Machine-learning estimates, not calculations

Q: What does ML-r2SCAN+rVV10 give for α-Al(110) on cubic BaSnO3(110) (remark: this method failed a lab check: work of separation)?
A: The W_sep is 2.37 J m-2.

Q: What does ML-r2SCAN+rVV10 give for orthorhombic SiSe2(100) on orthorhombic BeSiN2(100)?
A: The W_sep is 0.43 J m-2.